Values estimated by a neural network

formula  symmetry  system  method  remark  result
In0.0625Ga0.9375As0.6875P0.3125/GaAs heterojunction grown on GaAs(001)  -  -  ML-HSE06+SOC  this method failed a lab check  VBO (In0.0625Ga0.9375As0.6875P0.3125 − GaAs) -0.10 eV
tetragonal Cu3Sr2As4  P-4m2, no. 115  -  ML-DFT-r2SCAN  -  ΔE_f -0.64 eV/atom
tetragonal Nb2La6SrC3F13  I-42m, no. 121  -  ML-DFT-HSE06  -  estimated energy gap 0.18 eV
TiPt3O6  P213  -  ML-GW (G0W0@r2SCAN)  -  estimated energy gap 1.06 eV
amorphous ZnO–In2O3–SiO2–MgO (68.4 mol% ZnO, 7 mol% In2O3, 12.8 mol% SiO2, 11.8 mol% MgO)  -  -  ML-r2SCAN+rVV10  a learned potential made the glass  Young modulus 95 GPa
fcc aluminium  -  dilute Ga impurity  ML-DFT-r2SCAN  -  solution energy E_sol (elemental solute reference) 0.30 eV
rhombohedral SnCaLi2GeTe3S  R3m, no. 160  -  ML-HSEsol  -  estimated energy gap 1.24 eV
hexagonal CuU4C3  P6_3/mmc, no. 194  -  ML-DFT-r2SCAN  -  compression modulus 131 GPa